triclinic Zn(AsF6)2 (No. 2)
functional: ML-r2SCAN+rVV10 and HSE06
frequency of the highest polar LO mode: 796 1/cm

Mg3(BO3)2 (Pnnm), F on O's site, in the growth that favours it most
functional: ML-r2SCAN with HSE06 band edges
remark: further charges may be stable
formation energy in the -1 charge state with the Fermi level at the valence band maximum: 7.85 eV

monoclinic Sc6C5 (scandium carbide) (No. 12)
functional: ML-r2SCAN meta-GGA
θD (from mean phonon frequency): 677 K

orthorhombic CrSeI (No. 63)
functional: ML-r2SCAN+rVV10
energy offset ΔE to the next same-spin valence band: 0.121 eV